# ML estimates for possibly hypothetical materials (not simulated directly)

[ML-r2SCAN shifted to the HSE06 gap] CsKSnF₆ (space group P312): refractive index at 589 nm = 1.38